Values estimated by a neural network for real and hypothetical materials (not calculations)

With ML-r²SCAN with HSE06 band edges, we obtain for the Pt3Zn/InAlP2(001) contact (remark: this method failed a lab check) an n-SBH of 1.1 eV.

With ML-r²SCAN+rVV10, we obtain for non-crystalline Li-Bi-Si-O (cation ratio Li:Bi:Si = 60:31:9) (remark: a learned potential made the glass) an energy of formation from the elements of -2.0 eV per atom.

Calculations on Mg on Al's site in AlN (F-43m) with ML-HSE (remark: further charges may be stable) yield a transition level ε(0/-) measured from the VBM of 0.8 eV.

With ML-RPBE, we obtain for the (20-1) surface of CdGa2NiSnSb4As2 (C2) a surface energy σ of 0.3 J/m^2.

With ML-r²SCAN, we obtain for Sc2Pt4NiMo (P-3m1) a bulk modulus B of 195 GPa.

Calculations on non-crystalline Si37.9Sr3.8O15.7N42.6 with ML-r²SCAN+rVV10 (remark: a learned potential made the glass) yield a modulus of elasticity in tension of 178 GPa.

Calculations on Ag(001)/LiTaO3(11−20) with ML-r²SCAN+rVV10 with HSE06 band edges yield an n-SBH of 1.1 eV.

Calculations on Zr9Al23Fe2Co6Au24 (Pm-3m) with ML-r²SCAN yield an E_form of -0.6 eV per atom.

Calculations on the La4IrGe2 (201) surface (C2/m) with ML-r²SCAN yield a surface energy σ of 0.8 J/m^2.

Calculations on the PdIn/ZnO(0001) contact with ML-r²SCAN with HSE06 band edges (remark: this method failed a lab check) yield an n-SBH of -0.1 eV.

Calculations on the Si_Te + Te_Si antisite pair in silicon monotelluride (Cmc21) (charge: 0) with ML-r²SCAN yield a defect formation energy E_form of a closely spaced antisite pair of 2.1 eV.

Calculations on TlAl(AsO4)F (C2/c) with ML-r²SCAN+rVV10 yield a G of 40 GPa.

With ML-r²SCAN+U+rVV10, we obtain for In2NpBr6 (I-43d) (remark: without LO-TO splitting) a highest-frequency Γ mode without LO–TO splitting of 193 cm^-1.

Calculations on Fm-3m Pt(111) on Ia-3 Lu2O3(110) with ML-r²SCAN+rVV10 (remark: this method failed a lab check) yield an ideal work of separation of 1.6 J/m^2.

Calculations on Mg5Pd4Cu (P4/mmm) with ML-r²SCAN yield a plasma energy ħω_p of 6.6 eV.

With ML-r²SCAN, we obtain for LaYCo2Sn2C (Cm) a G of 42 GPa.

With ML-HSE, we obtain for K3Ca9Bi4Co6Br6 (C2) an estimated E_gap of 0.3 eV.

Calculations on the ordered PdIn0.5Ga0.5 (20-1) surface (P21) with ML-r²SCAN yield a surface energy σ of 1.1 J/m^2.

Calculations on Ni20InSn2B6 (R-3m) with ML-r²SCAN yield an estimated E_gap of 0.0 eV.

Calculations on the AlAs1−xPx (x = 0.0625)–InSb heterointerface, coherently strained to (001)-oriented AlAs with ML-HSE06 + spin-orbit coupling (remark: this method failed a lab check) yield a conduction band offset Ec(InSb) − Ec(AlAs0.9375P0.0625) of -0.4 eV.

With ML-r²SCAN+rVV10 with HSE06 band edges, we obtain for the NiSi2(111)/1L-BiOI junction (remark: this method failed a lab check) an n-SBH of -0.2 eV.

Calculations on Ga2Ge6TeP12Se5 (P21/c) with ML-HSE06 with spin-orbit coupling yield an estimated E_gap of 1.3 eV.

Calculations on Ni2PtZn2 (C2/m) with ML-r²SCAN yield a room-temperature resistivity of 9 μΩ·cm.

Calculations on a dilute Ti solute in Te (Fm-3m) with ML-r²SCAN yield a solution energy relative to the elemental solute of -1.8 eV.

Calculations on hexagonal BN(0001) grown on Cu2ZnSnS4(100) with ML-r²SCAN+rVV10 with HSE06 band edges yield a valence band offset Ev(BN) − Ev(Cu2ZnSnS4) of -0.2 eV.

With ML-r²SCAN, we obtain for the CaAgP (10-10) surface (P-62m) a surface energy σ of 1.1 J/m^2.

With ML-r²SCAN+rVV10, we obtain for Na2PdTiIn (P-31m) a bulk modulus B of 31 GPa.

Calculations on YGa(BO3)2 (R-3) with ML-DD-r²SCANH with spin-orbit coupling yield an estimated E_gap of 8.7 eV.

With ML-HSE06 + spin-orbit coupling, we obtain for the AlSb–ZnS1−xTex (x = 0.5) heterointerface, coherently strained to (001)-oriented Si0.75Ge0.25 (remark: this method failed a lab check) a valence band offset Ev(AlSb) − Ev(ZnS0.5Te0.5) of 1.2 eV.

Calculations on RhPtSb4 (Cmcm) with ML-r²SCAN yield a room-temperature resistivity of 32 μΩ·cm.

With ML-r²SCAN+D3, we obtain for non-crystalline arsenic-antimony-tellurium-selenium (11 at.% As, 9 at.% Sb, 13 at.% Te and 67 at.% Se) (remark: a learned potential made the glass) a form. energy of 0.0 eV per atom.

With ML-r²SCAN, we obtain for ScCo4Ga5 (P4/mmm) an E_form of -0.3 eV per atom.